Migration of the Cl vacancy in Li4BeCl6 (Cc) (ion charge: -1, path: the easiest) was studied in ML-HSE06 on a learned potential's paths, where its migration barrier equals 0.3 eV.
Within ML-r²SCAN+rVV10 with HSE06 band edges, the cubic PbTiO3(110)/RbCaF3(110) heterointerface is found to have a valence offset (film less substrate) of 3.6 eV.
The (001) surface of Pd8Sb2Tl (P4/mmm) was studied in ML-r²SCAN, where its surface energy equals 1.1 J/m².
olivine-type Ca2GeO4 was studied in ML-r²SCAN, where its mean linear thermal expansion at 300 K equals 9 ppm/K.
Li6MnO4 (Pnma) was studied in ML-HSE06, where its electronic permittivity equals 3.0.
a Ba0.5Sr0.5Zr0.5Ti0.5O3/LaScO3 heterostructure (substrate: KNbO3(001)) was studied in an ML model of a dielectric-dependent hybrid with spin–orbit coupling (remark: this method failed a lab check), where its hole barrier from the first layer into the second equals -0.2 eV.
Within ML-r²SCAN, the (3 0 1) surface plane of Ti3SiB2 (Pnma) is found to have a surface energy of 2.7 J/m².
Within ML-r²SCAN on a learned potential's paths, migration of the Se vacancy in Se (Fm-3m) (path: the easiest) is found to have a migration barrier of 0.5 eV.
Within ML-HSE06, P8Ga7RhO16 (P1) is found to have a predicted band gap of 1.5 eV.
TlSbO3 (R-3) (at T = 300 K) was studied in ML-r²SCAN+rVV10, where its isotopically pure lattice thermal conductivity equals 4 W/(m K).
KGa6Ir2Pt (P4/nmm) was studied in ML-PBEsol, where its shear modulus equals 22 GPa.
Al migration by the vacancy mechanism in MnAl4 (Pnnm) (path: the easiest) was studied in ML-r²SCAN on a learned potential's paths, where its migration barrier equals 0.5 eV.
Within ML-r²SCAN, the (10-14) surface plane of Hf3Be5Tl (R-3m) is found to have a surface energy of 1.9 J/m².
Within ML-r²SCAN and r²SCAN+rVV10, Mg3O2Se (Cmc21) is found to have a static permittivity of 7.
Within ML-r²SCAN+rVV10 with HSE06 band edges, the Y3TaO7(100)/Nb2O5(100) heterointerface is found to have a valence offset (film less substrate) of 1.2 eV.
Within ML-r²SCAN+rVV10 with HSE06 band edges, the tetragonal MoO2(100)/B4C(010) interface (remark: this method failed a lab check) is found to have an electron barrier of 2.4 eV.
NaTa2C3 (P-3m1) was studied in ML-r²SCAN, where its energy of formation equals -0.2 eV per atom.
Sr3NbN3 (Cmcm) was studied in ML-r²SCAN, where its hole mass equals 0.9 m_e.
Within ML-r²SCAN on a learned potential's paths, Ge migration by the vacancy mechanism in NaLiGe (R-3m) (path: the easiest) is found to have a migration barrier of 1.0 eV.
Gd12BiNb3O28 (C2/m) was studied in ML-r²SCAN+rVV10, where its predicted band gap equals 2.4 eV.
Within ML-RPBE, the (1 0 0) surface plane of ordered Ti0.25Hf0.75C (Pm-3m) is found to have an adsorption energy of H by RPBE of -0.5 eV.
CaRh2SiP (I4mm) was studied in ML-r²SCAN, where its energy of formation equals -1.1 eV per atom.
Within ML-PBEsol, K8Na3LiAs4O16 (P21/m) is found to have a bulk modulus of 38 GPa.
Within ML-r²SCAN, the (100) surface of TaCo (Pm-3m) is found to have a work function of 4.2 eV.